Output of a DFT surrogate for known or invented materials

With ML-r²SCAN, we obtain for crystalline Zn3Pt on top of HfO2, with 2 O/nm² at the interface (remark: a learned potential made the glass) a unrelaxed work of separation of 2.30 J/m².
With ML-r²SCAN+U+rVV10 on a learned potential's paths, we obtain for Pb migration by the interstitial mechanism in Fe2RhPbBr10 [R-3m] (charge: 2, path: the easiest) a migration barrier of 0.70 eV.
Calculations on the CaZrS3O12 (11-20) surface [R3c] (from the bulk band edges) with ML-HSE yield an ionization potential of 10.53 eV.
Calculations on Mg5O(OH)8 [P-3m1] with ML-r²SCAN+rVV10 yield a hole mass of 3.6 m_e.
With ML-r²SCAN+rVV10, we obtain for amorphous Co67Zr33 oxide (remark: a learned potential made the glass) a Young's modulus of 118 GPa.
With ML-r²SCAN, we obtain for amorphous Ga47Se23Sn23Zr7 oxide (remark: a learned potential made the glass) a static dielectric constant of 12.1.
Calculations on amorphous Al72Hf19Ba9 oxide with ML-r²SCAN with HSE06's shift (remark: a learned potential made the glass; this method failed a lab check) yield an estimated Tauc gap of 5.88 eV.
Calculations on Ni16CuLi7As16 [Fmmm] with ML-r²SCAN yield a plasma frequency of 3.12 eV.
With ML-r²SCAN, we obtain for ScHfNbO6 [P21/c] a static permittivity of 27.3.
With ML-HSE, we obtain for Hg7Cu7UCs17Br6F42 [P1] an estimated band gap of 2.19 eV.
With ML-r²SCAN, we obtain for CaTi4Mn2ZnSn2Pt2 [P-6m2] a bulk modulus of 96 GPa.
With ML-r²SCAN, we obtain for LiAg3Bi3Rh2 [Pmn21] an energy of formation of -0.12 eV per atom.
With ML-r²SCAN+rVV10, we obtain for the (210) surface of CsLi2 [Fd-3m] a work function of 2.17 eV.
With ML-r²SCAN with HSE06 band edges, we obtain for C on N's site in ScAlN2 [Pmc21] (in the growth that favours it most) (remark: further charges may be stable) a formation energy with Fermi level in mid gap of 1.09 eV.
With ML-r²SCAN+rVV10 with HSE06 band edges, we obtain for monolayer MoSSe (Se side down) on MoSi2(110) (remark: this method failed a lab check) an electron barrier of 0.65 eV.
Calculations on amorphous Al19.6K16Y6.4Si3.7O54.3 with ML-r²SCAN+rVV10 (remark: a learned potential made the glass) yield a Young's modulus of 61 GPa.
With ML-G0W0 with spin-orbit coupling, we obtain for Ga3BiO6 [C2/c] an estimated band gap of 4.40 eV.
Calculations on the ZrBa2O4 (211) surface [I4/mmm] (from the bulk band edges) with ML-r²SCAN yield an ionization potential of 4.27 eV.
With ML-r²SCAN+rVV10, we obtain for ML PtTe2 in contact with Pd(111) a unrelaxed work of separation of 1.93 J/m².
With ML-HSE, we obtain for amorphous germanium-silicon-selenium (25 at.% Ge, 5 at.% Si and 70 at.% Se) (remark: a learned potential made the glass) an estimated gap without tail states of 2.38 eV.
Calculations on the β-Al1.25Ga0.75O3–β-Al1.5In0.5O3 heterointerface, strained to β-AlGaO3 (001) with an ML model of a dielectric-dependent hybrid + spin-orbit coupling (remark: this method failed a lab check) yield a hole barrier from the first layer into the second of -0.06 eV.
Calculations on ML h-BN in contact with Ti(11-20) with ML-r²SCAN+rVV10 with HSE06 band edges (remark: this method failed a lab check) yield an electron barrier of 1.56 eV.
Calculations on HfIn2O5 [Pnma] with ML-r²SCAN (remark: without LO-TO splitting) yield a top optical phonon of 777 cm⁻¹.
Calculations on Ga vacancy in Ga2AlAsTe3 [P2221] with ML-HSE (remark: further charges may be stable) yield a transition level above valence band (+1/0) of 0.18 eV.